Approximate values from a learned model for possibly hypothetical materials (not simulated directly):

Calculations on Re(0001) on a rutile-structured ZnF₂(110) substrate with ML-r²SCAN+rVV10 with HSE06 band edges yield an n-type SBH of 1.77 eV. With ML-r²SCAN+rVV10 with HSE06 band edges, we obtain for Ru(0001) on a BN(0001) (layered boron nitride type) substrate an n-type SBH of 2.90 eV. With ML-r²SCAN+rVV10 with HSE06 band edges, we obtain for CuAu(101) on a rhombohedral perovskite-structured LaAlO₃(101̄0) substrate an n-type SBH of 2.18 eV. Calculations on W(110) on a pseudobrookite-structured Ta₃N₅(011) substrate with ML-r²SCAN+rVV10 with HSE06 band edges yield an n-type SBH of 0.26 eV. Calculations on Ca(001) on a rutile-structured MgF₂(101) substrate with ML-r²SCAN+rVV10 with HSE06 band edges yield an n-type SBH of 1.56 eV. With ML-r²SCAN+rVV10 with HSE06 band edges, we obtain for Rh(001) on a rutile-structured SnO₂(110) substrate an n-type SBH of 0.10 eV. Calculations on Cu(111) on a Sr-terminated orthorhombic perovskite-structured SrHfO₃(010) substrate with ML-r²SCAN+rVV10 with HSE06 band edges yield an n-type SBH of 2.67 eV.